{"compound": "NaMg6CoTe8", "space_group": "I4/mmm", "method": "ML-r2SCAN+U", "modulus of rigidity (G) [GPa]": 28.1}
{"compound": "Cu7Se4", "space_group": "P-43m", "method": "ML-DFT (r2SCAN)", "modulus of rigidity (G) [GPa]": 17.8}
{"compound": "Sr2ZnCa3", "space_group": "P6_3/mmc", "method": "ML-DFT (r2SCAN)", "modulus of rigidity (G) [GPa]": 9.6}
{"compound": "LaNi2Ge2", "space_group": "I4/mmm", "method": "ML-DFT (r2SCAN)", "modulus of rigidity (G) [GPa]": 49.1}